## V2SnO7 in Pa-3
ML-r²SCAN+U and PBEsol+U results
high-frequency dielectric constant: 3.64

## Bi3NiY3SeS in P4/mmm
ML-r²SCAN+rVV10 results
predicted electronic band gap: 0.00 eV

## PaY in P4/mmm, (100) face
ML-r²SCAN results
work function φ: 3.08 eV

## film of CsCl(110) on BaZrO3(110), fit 2
ML-r²SCAN+rVV10 with HSE06 band edges results
valence band step from BaZrO3 to CsCl: -1.02 eV

## ScZn3Se4 in Cmmm
ML-r²SCAN results
bare plasma frequency ωpl: 3.16 eV

## PbSnV2O8 in P21/c
ML-r²SCAN results
electron effective mass m*: 4.9 m0

## TlKGeSeTe2 in Imm2
ML-r²SCAN+rVV10 results
electron effective mass m*: 0.52 m0

## Ni7Ga4Mg4 in Pnma
ML-r²SCAN results
bulk modulus: 116 GPa

## Ga13Al3 in P1, (111) surface
ML-r²SCAN results
meta-GGA (r2SCAN) adsorption energy for *N: -0.48 eV

## monolayer Sb2Te3 on Zn(10-10)
ML-r²SCAN+rVV10 results
ideal work of separation (unrelaxed): 0.45 J/m2

## Ga(010)/LiF(001) (rock salt type) stack
ML-r²SCAN+rVV10 with HSE06 band edges results
n-type barrier height: 6.44 eV

## interface of Ga0.8125In0.1875As with Ga0.75Al0.25P, (110) orientation, at the in-plane lattice constant of AlAs0.5P0.5
ML-HSE06 + spin-orbit coupling results
remark: this method failed a lab check
valence band step from Al0.25Ga0.75P to In0.1875Ga0.8125As: 0.78 eV

## CaAg(010)/Ta3N5(110) junction
ML-r²SCAN+rVV10 results
remark: this method failed a lab check
interfacial work of separation: 1.60 J/m2

## TaTe4(100) contact on Cs2ZrCl6(110)
ML-r²SCAN+rVV10 with HSE06 band edges results
remark: this method failed a lab check
n-type barrier height: 1.53 eV

## PdGe(101) contact on cubic ZrO2(110)
ML-r²SCAN+rVV10 with HSE06 band edges results
remark: this method failed a lab check
n-type barrier height: 1.73 eV

## Au2B2Sb in Cc
ML-r²SCAN+rVV10 results
enthalpy of formation: 0.11 eV per atom

## Os2YK3O9 in P-3m1
ML-r²SCAN results
modulus of rigidity: 89 GPa

## Cu12K14O13 in Pm-3m
ML-r²SCAN+U results
hole mass: 17.5 m0

## I-43d Bi4Ge3O12(110) on Pm-3m BaSnO3(100), fit 2
ML-r²SCAN+rVV10 with HSE06 band edges results
valence band step from BaSnO3 to Bi4Ge3O12: 0.20 eV

## AlPbKF6 in Imma
ML-r²SCAN results
electron effective mass m*: 1.31 m0

## Mo3AgLi2F15 in P63/mmc
ML-r²SCAN+U results
electron effective mass m*: 22.6 m0

## Fm-3m CoSi2(110) on P63/mmc GaSe(0001)
ML-r²SCAN+rVV10 with HSE06 band edges results
remark: this method failed a lab check
n-type barrier height: 0.83 eV

## AlInNi2Co2W2 in P4mm
ML-r²SCAN results
bare plasma frequency ωpl: 3.39 eV

## Cs2SiOsI6Br2 in P-1
ML-r²SCAN+rVV10 results
hole mass: 4.7 m0